NaFeSiBO6 in P21 was studied in ML-r²SCAN+rVV10, where its mean linear thermal expansion at 300 K equals 9.5 ppm/K.
Within ML-r²SCAN+rVV10, Bi2O3-TiO2 glass (molar ratio 88.7:11.3) (remark: a learned potential made the glass) is found to have a density of 8.20 g/cm³.
Within an ML model of a dielectric-dependent hybrid + SOC, the KTa0.75Sb0.25O3/lead titanate interface, strained to SrTiO3 (001) (remark: this method failed a lab check) is found to have a hole barrier from the first layer into the second of -1.61 eV.
amorphous Si66Cu16Ti10P8 oxide was studied in ML-r²SCAN with HSE06's shift (remark: a learned potential made the glass; this method failed a lab check), where its estimated Tauc gap equals 4.63 eV.
Al3Ni2 in P4/mbm was studied in ML-r2SCAN, where its plasma frequency equals 5.14 eV.
Within ML-r2SCAN, Pr4BiO6 in R-3c (remark: without LO-TO splitting) is found to have a highest zone-center phonon frequency of 505 cm⁻¹.
Within ML-HSE06 + SOC, the Si0.125Ge0.875/Si0.1875Ge0.6875Sn0.125 interface, strained to In0.0625Ga0.9375As (001) (remark: this method failed a lab check) is found to have an electron barrier from the first layer into the second of 0.01 eV.
the Al0.4375Ga0.5625P0.6875Sb0.3125/gallium nitride interface, strained to In0.3125Ga0.6875P (001) was studied in ML-HSE06 + SOC (remark: this method failed a lab check), where its electron barrier from the first layer into the second equals -0.12 eV.
The (001) face of CuMg2TeO6 in P1 was studied in ML-r2SCAN, where its surface energy equals 1.13 J/m².
Within ML-r²SCAN+rVV10, La6CrNiP2Se4 in Cm is found to have a shear modulus of 35.6 GPa.
BeZnP4 in P-4m2 was studied in ML-r2SCAN, where its hole mass equals 0.47 m_e.
Pt2Si on 4H-SiC(000-1) was studied in ML-r²SCAN with HSE06 band edges (remark: this method failed a lab check), where its electron barrier equals 1.18 eV.